Pd$_{6}$SnSb$_{2}$ (P-62m) | ML-r2SCAN meta-GGA | ρ$_{0λ}$ product: 17.2 ×10⁻¹⁶ Ω m²
CoIr2Au (Im-3m) | ML-r2SCAN meta-GGA | spin polarization of the current: 10 %
K$_{3}$Er$_{3}$InSe$_{7}$ (P1) | ML-r2SCAN+rVV10 shifted to the HSE06 gap | long-wavelength birefringence: 0.242
Ba$_{4}$Sr$_{6}$V$_{5}$P$_{5}$O$_{35}$ (C2/c) | ML-r2SCAN+U | universal elastic anisotropy index: 0.33
BaTaGe$_{3}$ (I4mm) | ML-r2SCAN meta-GGA | mean atomic volume: 22.8 A^3/atom
KPrS$_{2}$(0001)/Al$_{4}$CO$_{4}$(110) stack | ML-r2SCAN+rVV10 | minimum interfacial distance: 2.43 Å
KScO$_{2}$ (R-3m) | ML-r2SCAN meta-GGA | total integrated IR intensity: 3172 km/mol
RbIrAs (F-43m) | ML-OFR2 | energy by which FM order is favored over the best competing order: 4 meV per magnetic atom
Cs$_{2}$ReCl$_{5}$F (I4mm) | ML-r2SCAN+rVV10 | net magnetic moment μ: 0.000 Bohr magnetons per atom
Au2GeMoO6 (C2) | ML-r2SCAN meta-GGA | κ$_{ph}$,min: 0.695 W/mK
monoclinic As3 Lu1 O9 (Cc) | ML-r2SCAN meta-GGA | hydrostatic pressure coefficient of the energy gap: -6 meV/GPa
ScHfMn$_{2}$Al$_{4}$ (Amm2) | ML-r2SCAN meta-GGA | small-sphere absorption in water over the 700–1350 nm range: 4.54 μm²/μm³
Mn$_{3}$Pt$_{7}$Cu$_{2}$ (C222$_{1}$) | ML-r2SCAN meta-GGA | density of states at the Fermi energy: 0.501 per eV per atom
CaLaPd$_{5}$Bi$_{2}$ (P4/mmm) | ML-r2SCAN meta-GGA | binding energy per atom relative to free atoms (SOC included): 3.97 eV atom⁻¹
CaInZn3 (Cmcm) | ML-r2SCAN meta-GGA | LSPR quality factor −ε′/ε″ (λ = 633 nm): 0.56
CaP$_{2}$ (P2$_{1}$/c), (001)-oriented surface, from the bulk band edges | ML-HSE06 hybrid DFT | CBM depth below vacuum: 2.65 eV